formula	symmetry	theory	index of refraction at 589 nm
monoclinic As2 Rb2 Te6 U1	C2/m	ML-r2SCAN+rVV10 shifted to the HSE06 gap	3.6
orthorhombic Cl4 Cs10 O7 Se6 V4	Imm2	ML-r2SCAN+rVV10 shifted to the HSE06 gap	2.1
FrKH2	P4/mmm	ML-r2SCAN+rVV10 shifted to the HSE06 gap	1.8
Rb2NaGa(CB)6	P21/c	ML-r2SCAN shifted to the HSE06 gap	2.6
rhombohedral B2 O6 Rb2 Sn1	R-3m	ML-r2SCAN shifted to the HSE06 gap	1.7
orthorhombic C<sub>6</sub>H<sub>4</sub>N<sub>4</sub>O<sub>2</sub>Zn	P2<sub>1</sub>2<sub>1</sub>2<sub>1</sub>	ML-r2SCAN+rVV10 shifted to the HSE06 gap	1.8
CsGaMo2O8	P-3m1	ML-r2SCAN shifted to the HSE06 gap	1.9
triclinic Nb2 Nd2 O20 Pu1 Sc6	P-1	ML-r2SCAN shifted to the HSE06 gap+SOC	2.2
orthorhombic silver lanthanum fluoride (Ag<sub>2</sub>LaF<sub>5</sub>)	Cmcm	ML-r2SCAN shifted to the HSE06 gap	1.6
monoclinic Br1 Cr1 F2 H12 N4	C2/m	ML-r2SCAN+U+rVV10 shifted to the HSE06 gap	1.6
monoclinic Cl2 Co4 O12 Sr1 Te4	C2/c	ML-r2SCAN+U+rVV10 shifted to the HSE06 gap	2.0
triclinic Gd1 Nb3 O14 Pt3 Ti1	P1	an ML model of an independent-particle absorption spectrum (r2SCAN, shifted to HSE06's gap)	2.7
monoclinic O6 P1 Sc1 Zn2	C2/c	ML-r2SCAN shifted to the HSE06 gap	1.8
monoclinic ordered Zr<sub>0.5</sub>Hf<sub>0.5</sub>O<sub>2</sub>	C2/m	ML-r2SCAN+U shifted to the HSE06 gap	2.0
cubic lanthanum aluminum fluoride (LaAlF<sub>6</sub>)	Fm-3m	ML-r2SCAN shifted to the HSE06 gap	1.35
orthorhombic chromium scandium oxide (CrScO<sub>3</sub>)	Pnma	ML-r2SCAN+U shifted to the HSE06 gap	2.2
orthorhombic lead tantalum oxide (Pb<sub>3</sub>Ta<sub>2</sub>O<sub>8</sub>)	Pnc2	ML-r2SCAN shifted to the HSE06 gap	2.4
orthorhombic Cu2 F17 Fe2 K5 Tl2	Amm2	ML-r2SCAN+U shifted to the HSE06 gap	1.6
Ge3Sc3SbSi2O14	P4/mnc	ML-r2SCAN shifted to the HSE06 gap	2.1
triclinic sodium lead copper bromide (Na<sub>2</sub>PbCuBr<sub>6</sub>)	P1	ML-r2SCAN+U+rVV10 shifted to the HSE06 gap	2.1
S2TeIrO6	R3m	ML-r2SCAN shifted to the HSE06 gap	2.2
tetragonal Ag2 Fr2 S1 Se1	I4<sub>1</sub>md	ML-r2SCAN+rVV10 shifted to the HSE06 gap	2.3
Rb2NaFeBr6	P-3m1	ML-r2SCAN+rVV10 shifted to the HSE06 gap	2.0
triclinic Ge3 Hf12 S26 Se22 U9	P-1	ML-r2SCAN+rVV10 shifted to the HSE06 gap	3.0